Estimated by a model fitted to DFT

* A-La₂O₃, C in an interstitial position paired with Cu in an interstitial position (Cᵢ–Cuᵢ): surrogate HSE06 binding energy (positive if they attract) (C_i(-2) + Cu_i(+1) → C_i–Cu_i(-1)) 1.05 eV
* C-type Sc₂O₃, Ca replacing Sc paired with Mg replacing Sc (Ca_Sc–Mg_Sc): estimated HSE06 binding energy (positive if they attract) (Ca_Sc(0) + Mg_Sc(+1) → Ca_Sc–Mg_Sc(+1)) 0.89 eV
* InGaZnO₄ in #10, Ba replacing Ga paired with Fe replacing In (Ba_Ga–Fe_In), ordered alloy: estimated HSE06 binding energy (positive if they attract) (Fermi level at the valence band's top) 0.27 eV
* zinc blende BN, Mg replacing B paired with a vacancy on the N sublattice (Mg_B–V_N): ML-predicted HSE06 binding energy (positive if they attract) (between neutral defects) 7.07 eV
* diamond (C), substitutional O impurity paired with F in an interstitial position (O_C–Fᵢ): estimated HSE06 binding energy (positive if they attract) (O_C(0) + F_i(-1) → O_C–F_i(-1)) 2.18 eV
* wurtzite GaN in P63mc, C on N's site next to N on Ga's site: estimated HSE06 binding energy (positive if they attract) (C_N(-1) + N_Ga(0) → C_N–N_Ga(-1)) 1.39 eV
* bixbyite In₂O₃ in #206, C replacing O paired with a vacancy on the In sublattice (C_O–V_In): estimated HSE06 binding energy (positive if they attract) (between neutral defects) 6.47 eV
* Si2N2O in Cmc21, Nb on Si's site next to W on Si's site: estimated HSE06 binding energy (positive if they attract) (Nb_Si(+1) + W_Si(+1) → Nb_Si–W_Si(+2)) -0.3 eV
* alpha-quartz SiO₂ in #154, Te replacing O paired with Li in an interstitial position (Te_O–Liᵢ): ML-HSE06 binding energy (positive if they attract) (Fermi level at the valence band's top) -1.28 eV
* wurtzite BeO in P63mc, Cl on O's site next to interstitial Cl: ML-predicted HSE06 binding energy (positive if they attract) (Cl_O(+1) + Cl_i(+1) → Cl_O–Cl_i(+2)) -0.21 eV
* monoclinic HfO₂, As replacing Hf paired with Cu in an interstitial position (As_Hf–Cuᵢ): ML-predicted HSE06 binding energy (positive if they attract) (As_Hf(+1) + Cu_i(+1) → As_Hf–Cu_i(+2)) 0.39 eV
* β-Si₃N₄ in #176, Al replacing Si paired with Zn replacing Si (Al_Si–Zn_Si): ML-estimated HSE06 binding energy (positive if they attract) (Al_Si(0) + Zn_Si(0) → Al_Si–Zn_Si(0)) 0.38 eV
* hexagonal GeO₂, Be replacing Ge paired with N in an interstitial position (Be_Ge–Nᵢ): ML-estimated HSE06 binding energy (positive if they attract) (Be_Ge(-2) + N_i(-1) → Be_Ge–N_i(-3)) -1.15 eV
* m-ZrO₂, Ba replacing Zr paired with Ga replacing O (Ba_Zr–Ga_O): ML-HSE06 binding energy (positive if they attract) (Ba_Zr(-2) + Ga_O(-2) → Ba_Zr–Ga_O(-4)) -0.42 eV
* Si-I, Cr in an interstitial position paired with Na in an interstitial position (Crᵢ–Naᵢ): ML-estimated HSE06 binding energy (positive if they attract) (Cr_i(0) + Na_i(+1) → Cr_i–Na_i(+1)) 0.3 eV
* wurtzite AlN, Be replacing Al paired with I replacing N (Be_Al–I_N): ML-estimated HSE06 binding energy (positive if they attract) (between neutral defects) 5.21 eV
* 2H-WS2 in P63/mmc, Ge on W's site next to Re on W's site: ML-estimated HSE06 binding energy (positive if they attract) (Ge_W(-1) + Re_W(+1) → Ge_W–Re_W(0)) 0.46 eV
* zinc blende SiGe, Pt replacing Ge paired with Be in an interstitial position (Pt_Ge–Beᵢ), ordered alloy: surrogate HSE06 binding energy (positive if they attract) (Pt_Ge(0) + Be_i(0) → Pt_Ge–Be_i(0)) 1.13 eV
* B3 AlAs, H in an interstitial position paired with vanadium in an interstitial position: ML-HSE06 binding energy (positive if they attract) (H_i(+1) + vanadium_i(+1) → H_i–vanadium_i(+2)) 0.22 eV
* MgO in Fm-3m, interstitial H next to interstitial vanadium (V, which isn't a vacancy): ML-HSE06 binding energy (positive if they attract) (H_i(+1) + vanadium_i(+1) → H_i–vanadium_i(+2)) 0.45 eV
* ZB GaAs, Ge replacing Ga paired with vanadium in an interstitial position: surrogate HSE06 binding energy (positive if they attract) (Ge_Ga(+1) + vanadium_i(+2) → Ge_Ga–vanadium_i(+3)) -0.65 eV
* 4H-SiC in P63mc, Cl on C's site next to Cl on C's site: ML-HSE06 binding energy (positive if they attract) (between neutral defects) 1.17 eV
* rutile SnO₂, Ag replacing Sn paired with C replacing O (Ag_Sn–C_O): estimated HSE06 binding energy (positive if they attract) (Fermi level at the conduction band's bottom) 2.76 eV
* theta-Al₂O₃, H in an interstitial position paired with Na in an interstitial position (Hᵢ–Naᵢ): ML-estimated HSE06 binding energy (positive if they attract) (between neutral defects) 4.2 eV
* HfZrO₄ in #7, Ag replacing Hf paired with a vacancy on the Zr sublattice (Ag_Hf–V_Zr), ordered alloy: ML-predicted HSE06 binding energy (positive if they attract) (Fermi level at the conduction band's bottom) -1.17 eV
* zinc-blende InP in F-43m, Ga on In's site next to Si on In's site: ML-predicted HSE06 binding energy (positive if they attract) (between neutral defects) -0.04 eV
* zircon (ZrSiO₄), B replacing Si paired with K replacing Si (B_Si–K_Si): ML-predicted HSE06 binding energy (positive if they attract) (between neutral defects) 2.16 eV
* zinc blende ZnSe in #216, S replacing Se paired with H in an interstitial position (S_Se–Hᵢ): ML-predicted HSE06 binding energy (positive if they attract) (Fermi level at the valence band's top) 0.42 eV
* diamond-cubic Ge in Fd-3m, As on Ge's site next to interstitial Na: ML-HSE06 binding energy (positive if they attract) (Fermi level at mid-gap) -0.32 eV
* monoclinic Ga₂O₃, Na in an interstitial position paired with interstitial O (Naᵢ–Oᵢ): ML-estimated HSE06 binding energy (positive if they attract) (Fermi level at mid-gap) 0.3 eV
* zinc-blende CdTe in F-43m, I on Te's site next to interstitial H: ML-estimated HSE06 binding energy (positive if they attract) (I_Te(+1) + H_i(+1) → I_Te–H_i(+2)) -0.21 eV
* HfSiO₄ in #141, Al replacing Si paired with Mg replacing Si (Al_Si–Mg_Si): ML-HSE06 binding energy (positive if they attract) (Al_Si(0) + Mg_Si(+2) → Al_Si–Mg_Si(+2)) 0.6 eV